Machine-learning estimates, not calculations

Pm-3m Sr3SnO(110) on a P6/mmm LaGa2(10-11) substrate
functional: surrogate r²SCAN+rVV10
work of separation: 0.86 J m⁻²

P-3m1 SrMg2Sb2(0001) on a P4_2/mnm ZnF2(101) substrate
functional: surrogate r²SCAN+rVV10
work of separation: 0.91 J m⁻²

Pm-3m AuZn(110) on an I4/mmm Ca4As2O(101) substrate
functional: surrogate r²SCAN+rVV10
remark: this method failed a lab check: work of separation
work of separation: 1.4 J m⁻²

Pm-3m ScRh3(110) on a Fm-3m Li2Te(111) substrate
functional: surrogate r²SCAN+rVV10
remark: this method failed a lab check: work of separation
work of separation: 1.58 J m⁻²